formula & functional & remark & hole barrier from the first layer into the second [eV] \\
\hline
β-(Al$_x$Ga$_{1-x}$)$_2$O$_3$ (x = 0.25)/β-Al$_2$O$_3$ heterojunction on β-Ga$_2$O$_3$(001) & an ML model of a dielectric-dependent hybrid + spin-orbit coupling & this method failed a lab check & 0.3 \\
BiAl0.75Ga0.25O3–LaGa0.25Sc0.75O3 heterointerface, strained to CaTiO3 (001) & an ML model of a dielectric-dependent hybrid + spin-orbit coupling & this method failed a lab check & 0.9 \\
β-AlIn$_x$Ga$_{1-x}$O$_3$ (x = 0.5)/β-(Al$_x$Ga$_{1-x}$)$_2$O$_3$ (x = 0.375) heterojunction on β-Ga$_2$O$_3$(010) & an ML model of a dielectric-dependent hybrid + spin-orbit coupling & this method failed a lab check & -0.1 \\
K0.5Ag0.5NbO3/La0.5Bi0.5ScO3 on AgNbO3(001) & an ML model of a dielectric-dependent hybrid + spin-orbit coupling & this method failed a lab check & -0.6 \\
PbHf$_x$Ti$_{1-x}$O$_3$ (x = 0.25)/LaAl$_x$Sc$_{1-x}$O$_3$ (x = 0.75) heterojunction on KNbO$_3$(001) & an ML model of a dielectric-dependent hybrid + spin-orbit coupling & this method failed a lab check & 1.0 \\
BaZr$_x$Ti$_{1-x}$O$_3$ (x = 0.75)/BiScO$_3$ heterojunction on Ba$_{0.5}$Pb$_{0.5}$Hf$_{0.25}$Sn$_{0.75}$O$_3$(001) & an ML model of a dielectric-dependent hybrid + spin-orbit coupling & this method failed a lab check & -0.8 \\
LaIn$_x$Y$_{1-x}$O$_3$ (x = 0.5)/SrTiO$_3$ heterojunction on PbZr$_{0.5}$Hf$_{0.5}$O$_3$(001) & an ML model of a dielectric-dependent hybrid + spin-orbit coupling & this method failed a lab check & -0.5 \\
LaAl$_x$Sc$_{1-x}$O$_3$ (x = 0.75)/La$_x$Y$_{1-x}$ScO$_3$ (x = 0.5) heterojunction on NdGaO$_3$(001) & an ML model of a dielectric-dependent hybrid + spin-orbit coupling & this method failed a lab check & -0.1 \\
β-Ga$_2$O$_3$/β-Al$_{0.75}$In$_{0.5}$Ga$_{0.75}$O$_3$ heterojunction on β-Al$_{0.5}$Ga$_{1.5}$O$_3$(001) & an ML model of a dielectric-dependent hybrid + spin-orbit coupling & this method failed a lab check & -0.2 \\
LaScO$_3$/KTaO$_3$ heterojunction on BiInO$_3$(001) & an ML model of a dielectric-dependent hybrid + spin-orbit coupling & this method failed a lab check & -0.1 \\
CaTiO3/SrSnO3 on PbHfO3(001) & an ML model of a dielectric-dependent hybrid + spin-orbit coupling & this method failed a lab check & 0.9 \\
KNbO$_3$/BaSn$_x$Ti$_{1-x}$O$_3$ (x = 0.25) heterojunction on Ba$_{0.5}$Pb$_{0.5}$Zr$_{0.25}$Sn$_{0.75}$O$_3$(001) & an ML model of a dielectric-dependent hybrid + spin-orbit coupling & this method failed a lab check & 0.3 \\
β-Al$_{0.25}$In$_{0.25}$Ga$_{1.5}$O$_3$/β-(Al$_x$Ga$_{1-x}$)$_2$O$_3$ (x = 0.25) heterojunction on β-AlGaO$_3$(010) & an ML model of a dielectric-dependent hybrid + spin-orbit coupling & this method failed a lab check & 0.0 \\
β-Ga$_2$O$_3$/β-AlIn$_x$Ga$_{1-x}$O$_3$ (x = 0.25) heterojunction on β-Al$_{0.25}$Ga$_{1.75}$O$_3$($\bar{2}$01) & an ML model of a dielectric-dependent hybrid + spin-orbit coupling & this method failed a lab check & 0.0 \\
β-Ga$_2$O$_3$/β-AlGaO$_3$ heterojunction on β-AlIn$_{0.5}$Ga$_{0.5}$O$_3$($\bar{2}$01) & an ML model of a dielectric-dependent hybrid + spin-orbit coupling & this method failed a lab check & 0.2 \\
AgNbO3/SrZrO3 heterojunction, coherently strained to (001)-oriented BiAl0.25Sc0.75O3 & an ML model of a dielectric-dependent hybrid + spin-orbit coupling & this method failed a lab check & 1.3 \\